Surrogate-model predictions

{"formula": "silicon", "case": "Cu atom at an interstitial site beside a Se_Si substitution", "xc": "ML-estimated HSE06", "remark": "shallow levels aren't counted", "+2/+1 level, VBM-referenced [eV]": 0.11}
{"formula": "α-Al2O3", "sg": "R-3c", "case": "single Te atom replacing O directly beside the Li_Al substitutional defect", "xc": "ML-predicted HSE06", "remark": "shallow levels aren't counted", "ε(+3/+2) − E_V [eV]": 1}
{"formula": "m-ZrO2", "case": "complex of a Si_Zr substitution and Zn at a Zr site", "xc": "ML-predicted HSE06", "remark": "shallow levels aren't counted", "ε(0/-2) above the valence band maximum [eV]": 1.36}
{"formula": "3C-SiC", "case": "Al-on-Si substitution next to Be at a site normally held by Si", "xc": "ML-predicted HSE06", "remark": "shallow levels aren't counted", "transition level above valence band (-1/-2) [eV]": 0.92}
{"formula": "Hf0.5Zr0.5O2 in hafnia's polar orthorhombic form, with Hf and Zr in alternate (001) planes", "case": "In replacing a Hf atom paired with a N interstitial", "xc": "ML-predicted HSE06", "remark": "shallow levels aren't counted", "thermodynamic +3/+2 level above the valence band [eV]": 0.72}
{"formula": "alpha-quartz SiO2", "sg": "P3221", "case": "P on Si's site next to S on O's site", "xc": "ML-predicted HSE06", "remark": "shallow levels aren't counted", "+2/+1 level, VBM-referenced [eV]": 0.02}
{"formula": "wurtzite AlN", "case": "nearest-neighbour pair of one Cl atom in an interstitial position and the Ta-on-Al substitution", "xc": "ML-predicted HSE06", "remark": "shallow levels aren't counted", "ε(+1/0) referenced to the valence band edge [eV]": 3.96}
{"formula": "monoclinic HfO2", "case": "Lu on Hf's site next to interstitial O", "xc": "ML-predicted HSE06", "remark": "shallow levels aren't counted", "ε(-1/-3) − E_V [eV]": 2.7}
{"formula": "hexagonal BN", "case": "B on the N sublattice adjacent to substitutional Zr on the B site", "xc": "ML-predicted HSE06", "remark": "shallow levels aren't counted", "thermodynamic charge transition level (+3/+1) from the valence band [eV]": 0.4}
{"formula": "c-In2O3", "case": "Mg at a site normally held by In with the N_i defect as its nearest neighbour", "xc": "surrogate HSE06", "remark": "shallow levels aren't counted", "energy of the +1/0 transition above the valence band top [eV]": 1.9}
{"formula": "quartz-type GeO2", "case": "S on O's site next to interstitial C", "xc": "ML-estimated HSE06", "remark": "shallow levels aren't counted", "position of the +4/+2 level above the VBM [eV]": 0.48}
{"formula": "β-Ga2O3", "case": "Cd_Ga-Ge_Ga complex", "xc": "ML-estimated HSE06", "remark": "shallow levels aren't counted", "+2/+1 thermodynamic level (from VBM) [eV]": 0.25}
{"formula": "β-Si3N4", "case": "vanadium in an interstitial position neighboring a Zr atom occupying a Si lattice site", "xc": "estimated HSE06 hybrid DFT", "remark": "shallow levels aren't counted", "ε(2-/-) − Ev [eV]": 5.24}